ML estimates for materials that may not exist (not first-principles results):

According to ML-DFT-r2SCAN, orthorhombic TmSbS (space group Pnma) (remark: without LO-TO splitting) has a highest Γ-point phonon frequency of 275 1/cm. At the ML-r2SCANh level, monoclinic KBiClF3 (space group C2/c) shows an εs of 13.5. At the ML-DFT-r2SCAN level, tetragonal ScPt5P (space group P4/mmm) shows a shear modulus of elasticity of 79 GPa. According to ML-r2SCAN+rVV10 with HSE06 band edges, a TaB(001) contact to BaSb2O6(10-11) (remark: this method failed a lab check) has a ΦBn of 0.46 eV. According to ML-DFT-r2SCAN, Pd in the Mo matrix (T = 650 K) has a free energy change per solute atom on segregation from the bulk to grain boundaries of -1.16 eV. According to ML-r2SCAN+rVV10, the single-layer phosphorene/CuZn(110) interface has a work of adhesion W_adh for rigid separation of 1.00 J m-2. At the ML-DFT-HSE06 level, a tetragonal AlIn2GaAg4Te4Se4(103) slab (space group I-4m2) (from the bulk band edges) shows an ionization energy of 5.57 eV. At the ML model of a learned potential level, melt-quenched amorphous Ge26Te28Se34S12 (at.%) shows a mass density of 4.29 g/cm3. At the ML-r2SCAN+rVV10 level, the (101) surface plane of tetragonal (SbO)(RhF6) (space group I4/mmm) shows an ionization energy of 7.93 eV. At the ML-r2SCAN+rVV10 level, P-4m2 InGaAs2(112) [zincblende (110)] on F-43m GaN(110) (remark: this method failed a lab check) shows a work of separation per unit area of 1.21 J m-2. According to ML-DFT-r2SCAN, the (11-1) surface plane of monoclinic CaF2 (calcium fluoride) (space group C2/m) (from the bulk band edges) has an ionization energy of 8.54 eV. According to ML-DFT-r2SCAN, hexagonal CoAs2 (cobalt diarsenide) (space group P6/mmm) has a shear modulus of elasticity of 82 GPa. According to ML-DFT-r2SCAN, K2SrCaAs2O8 (space group P1) has a hole effective mass mp* of 10.6 m0. According to ML-r2SCAN+rVV10, melt-quenched amorphous (BaO)0.711(Al2O3)0.108(Nb2O5)0.096(SiO2)0.084 (remark: a learned potential made the glass) has a formation energy E_f of -3.17 eV/atom. According to ML-DFT-r2SCAN, a neutral germanium monovacancy (VGe) in hexagonal Y5Ge3 (space group P63/mcm) (μ_Ge at the Ge-rich limit) has a formation energy E_f of 3.70 eV. According to ML-DFT-r2SCAN, Tm3Si2O7Cl3 (space group P21) (at 300 K) has an isotopically pure lattice thermal conductivity of 1.86 W/m·K. At the ML-r2SCAN+rVV10 level, a triclinic CaZn2F6(012) slab (space group P-1) shows a surface formation energy of 0.62 J m-2. At the ML-r2SCAN+rVV10 level, tetragonal La2IrPbO3 (space group I4/mmm) shows a predicted E_gap of 0.00 eV. At the ML-r2SCAN+rVV10 level, the ZrS(001)/Si(100) interface, coincidence cell 3 (remark: this method failed a lab check) shows a work of separation per unit area of 1.14 J m-2. At the ML-r2SCAN+rVV10 level, monolayer ZrSe2 on ZrSiTe shows a work of adhesion W_adh for rigid separation of 0.27 J m-2. At the ML-DFT-r2SCAN level, the (10-15) surface of AlP (space group P63mc) shows a surface formation energy of 1.13 J m-2. According to ML-DFT-r2SCAN, a monoclinic Ba2MnSi2O7(001) slab (space group C2/c) (from the bulk band edges) has an ionization energy of 4.57 eV. According to ML-DFT-r2SCAN, melt-quenched amorphous (SiO2)0.577(In2O3)0.227(ZnO)0.196 (remark: a learned potential made the glass) has an ε(0) of 9.1. At the ML model of the study of a defect (r2SCAN+rVV10, against HSE06's band edges, with one trapped carrier's self-interaction removed) level, bismuth on the sulfur site (BiS) in trigonal SnS2 (tin disulfide) (space group P-3m1) (remark: further charges may be stable) shows a defect formation energy E_f (EF at midgap, most favorable chemical potentials) of 1.76 eV. At the ML-DFT-r2SCAN level, a rhombohedral SrMgSbF(0001) slab (space group R-3m) shows an ionization energy of 3.33 eV. At the ML-DFT-r2SCAN level, ZnO–SiO2 glass (56 mol% ZnO, 44 mol% SiO2) (remark: a learned potential made the glass) shows an ε(0) of 8.0. At the ML-r2SCAN+rVV10 level, the LaPO4(010)–Au(001) interface (remark: this method failed a lab check) shows an interface separation energy of 0.53 J m-2. At the ML-r2SCAN+rVV10 level, the single-layer PbI2/In(001) interface shows a work of adhesion W_adh for rigid separation of 0.24 J m-2. At the ML-DFT-r2SCAN level, monoclinic Ni2PtI3F21 (space group P21/m) shows a hole effective mass mp* of 20.1 m0. At the ML-r2SCAN with HSE06 band edges level, a TiAl2/Si(001) stack, with interfacial Cl (remark: this method failed a lab check) shows a ΦBn of 0.33 eV. According to ML-DFT-r2SCAN, a neutral nitrogen monovacancy (VN) in tetragonal Y2Ca2Mg2N (space group I41/amd) (μ_N at the N-rich limit) has a formation energy E_f of 4.02 eV. At the ML-r2SCAN+rVV10 level, amorphous Zr43Y32Si25 oxynitride with 32% N (remark: a learned potential made the glass) shows a Young's modulus (Y) of 126 GPa.